Surrogate-model predictions

P21/m HfTe3(001) on P-3m1 Co2AlSi2(01-11) by ML-estimated r²SCAN+rVV10 => work of separation 0.95 J/m²
R-3c IrF3(0001) on I222 Ag2BaSnSe4(010) by ML-estimated r²SCAN+rVV10 => work of separation 1 J/m²
orthorhombic Rb2PtS2(013)/cubic AlAs(110) interface by ML-estimated r²SCAN+rVV10 => work of separation 0.6 J/m²
P63/mmc Ta2GaC(0001) on Pm-3m Sr3BiN(110) by ML-estimated r²SCAN+rVV10 (remark: this method failed a lab check: work of separation) => work of separation 1.32 J/m²
orthorhombic Ag3Sn(100)/orthorhombic Ta5B6(010) interface by ML-estimated r²SCAN+rVV10 => work of separation 2.64 J/m²
cubic Cr(100)/cubic BaSe(100) interface by ML-estimated r²SCAN+rVV10 (remark: this method failed a lab check: work of separation) => work of separation 0.76 J/m²
Ibam V6Si5(011) on R-3c Ga2O3(10-11) by ML-estimated r²SCAN+rVV10 (remark: this method failed a lab check: work of separation) => work of separation 2.33 J/m²
cubic Na(110)/rhombohedral NaErS2(0001) interface by ML-estimated r²SCAN+rVV10 (remark: this method failed a lab check: work of separation) => work of separation 0.63 J/m²